# Predictions of a model fitted to DFT (not first-principles results)

We ran ML-r2SCAN+rVV10 with HSE06 band edges on V(Er) in elpasolite Cs2NaErBr6 (growth conditions most conducive to defect formation) (remark: further charges may be stable) and found that its formation energy with Fermi level in mid gap is 0.98 eV.

When Pnma MoGe2(100) on P-3m1 BaMg2P2(0001) is calculated with ML-r2SCAN+rVV10 with HSE06 band edges (remark: this method failed a lab check), the electron barrier is 0.48 eV.

We ran ML-r2SCAN+rVV10 on arsenene monolayer contacted by iridium oxide (110) and found that its unrelaxed work of separation is 2.10 J/m².

We ran ML-r2SCAN+U on BaLaNiTaO6 (space group Imma) and found that its mean electron mass is 2.73 m_e.

We ran ML-HSE06 on K2SeI6 (space group P21/c) and found that its estimated band gap is 1.96 eV.

When Ag2AuInBi2 (space group Cmcm) is calculated with ML-r2SCAN+rVV10, the bulk modulus is 75 GPa.

When Nb2O5–HfO2 glass (36.1 mol% Nb2O5, 63.9 mol% HfO2) is calculated with ML-r2SCAN+rVV10 (remark: a learned potential made the glass), the formation energy is -3.23 eV/atom.

We ran ML-r2SCAN+rVV10 with HSE06 band edges on cubic FeCo (110) on orthorhombic LSO (110) (remark: this method failed a lab check) and found that its electron barrier is 2.61 eV.

When fcc copper (100) on orthorhombic CsS (011) is calculated with ML-r2SCAN+rVV10 with HSE06 band edges (remark: this method failed a lab check), the electron barrier is 2.03 eV.

We ran ML-r2SCAN+rVV10 on MgMnTe2 (space group Pna21) and found that its shear modulus is 12.3 GPa.

When B0.53Si0.47O0.22N1.01 glass is calculated with ML-r2SCAN+rVV10 (remark: a learned potential made the glass), the density is 2.60 g/cm³.

We ran ML-HSE06 with spin-orbit coupling where it matters, over all directions on BaCd3O4 (space group Cmmm) and found that its mean electron mass is 0.222 m_e.

When Sr3Ir (space group P-31m) is calculated with ML-r2SCAN+rVV10, the shear modulus is 10.3 GPa.

When the (010) surface of Al3PSe3 (space group Pmm2) is calculated with ML-r2SCAN+rVV10, the surface energy is 0.69 J/m2.

When the (11-1) surface of K5Sn2Bi8 (space group C2) is calculated with ML-r2SCAN+rVV10, the work function is 3.33 eV.

When an In0.625Al0.375As0.3125P0.6875/AlAsSb (Sb fraction 0.8125) heterostructure, pseudomorphic on InP(001) is calculated with ML-HSE06+SOC (remark: this method failed a lab check), the hole barrier from the first layer into the second is -0.73 eV.

We ran ML-HSE06 on the (10-1) face of barium orthotellurate (space group P21/c) (from the bulk band edges) and found that its ionization energy is 6.07 eV.

When orthorhombic lead bromide (001)/cubic gallium arsenide (111)B, fit 2 is calculated with ML-r2SCAN+rVV10 with HSE06 band edges, the valence offset (film less substrate) is -2.30 eV.

When InTi4S8 (space group R-3m) is calculated with ML-PBEsol, the shear modulus is 24.4 GPa.

When the (0001) surface of Mn24Mo7WC16 (space group P-6m2) is calculated with ML-r2SCAN, the surface energy is 2.24 J/m2.

When the (111) face of NiMgSb (space group F-43m) is calculated with an ML model of the study of adsorption in HSE06 (starting from r2SCAN's structures), the adsorption energy of H by HSE06 is -0.71 eV.

When the (10-10) face of Hf2Sc (space group P63/mmc) is calculated with ML-r2SCAN, the work function is 3.58 eV.

When K(Ba) in BaMg3TiN4 (space group Cm) (growth conditions most conducive to defect formation) is calculated with ML-r2SCAN with HSE06 band edges (remark: further charges may be stable), the formation energy with Fermi level in mid gap is 0.70 eV.

We ran ML-r2SCAN on the (213) surface of Ta5Pt (space group P4/mmm) and found that its work function is 4.17 eV.

We ran ML-r2SCAN on Hf5Nb5Ge6 (space group P63/mcm) (remark: without LO-TO splitting) and found that its top optical phonon is 299 cm-1.

We ran ML-r2SCAN on the (110) face of LiAuAl (space group F-43m) and found that its surface energy is 0.88 J/m2.

We ran ML-r2SCAN+rVV10 on Sb71Te12Ge9In8 glass (remark: a learned potential made the glass) and found that its formation energy is 0.07 eV/atom.

When the HfPt3/germanium (001) contact is calculated with ML-r2SCAN, the interface energy is 0.97 J/m².

We ran ML-r2SCAN on the (111) face of Sr2Ta9Si6Mo16O27 (space group C2/c) and found that its surface energy is 1.68 J/m2.

We ran ML-r2SCAN on the (111) face of PbSn4 (space group P4/mmm) and found that its work function is 4.04 eV.

We ran ML-r2SCAN with HSE06's shift on amorphous H39Ta38Y23 oxide (remark: a learned potential made the glass; this method failed a lab check) and found that its estimated Tauc gap is 4.87 eV.

We ran ML-r2SCAN on CdSbS4·H2S (space group P21/c) (for T = 300 K) and found that its isotopically pure lattice thermal conductivity is 0.98 W/(m K).